{"compound": "a-SiO2/(Sc,Ta)Ox/a-HfO2 (interlayer with Sc:Ta = 50:50 and 10.9×10¹⁴ cations cm⁻²)", "method": "ML-r²SCAN", "remark": "a learned potential made the glass; this method failed a lab check; the HfO2 is largely crystalline", "Vt shift [V]": -0.094}